These calculated values have been blurred a little, so none is exact.

In approximate HSE06 (Ansatz, unrelaxed), the segregation energy relative to the bulk associated with wide sample 7 of the contact of amorphous Ti₀.₅₀(Si,Ge)0.50 on Si₀.₅Ge₀.₅ with Ge replaced by Ga at plane 3, site 5 (2 Ge and 2 Si neighbours) is about -0.20 eV.
The short answer is that the approximate HSE06 + spin-orbit coupling segregation energy relative to the bulk for Ga for Si in plane 2 (site 1, with 3 Ge and 1 Si as neighbours) at a contact of amorphous Ti0.50(Si,Ge)0.50 on Si0.5Ge0.5, sample 4 is about -0.79 eV.
With approximate r2SCAN (VASP, relaxed, k points: 3), the segregation energy relative to the bulk for Ga for Ge in the film (site 15, with 6 Ti, 1 Ge and 1 Si as neighbours) at a contact of amorphous Ti0.50(Si,Ge)0.50 on Si0.5Ge0.5, wide sample 3 is about -0.28 eV.
System: selenium incorporated in the film on the Si site surrounded by 7 Ti and 2 Si atoms (site 6) in wide sample 3 of silicon contacted with amorphous Ti₀.₅₀Si₀.₅₀; functional: approximate HSE06 (VASP, unrelaxed); segregation energy relative to the bulk: -1.59 eV.
As for Al substituting for Si in atomic layer 2 of the interface between amorphous Co₀.₅₀Si₀.₅₀ and Si (site 4, coordinated by 2 Co and 3 Si, sample 1), the segregation energy relative to the bulk with approximate HSE06 + spin-orbit coupling comes out at about -1.59 eV.
Approximate r2SCAN (VASP, relaxed, spin orbit: False) segregation energy relative to the bulk for In in a void on the film side of the a-Ti₀.₅₀Si₀.₅₀/Si interface (sample 25, site 2, coordinated by 2 Ti and 7 Si): -0.82 eV.
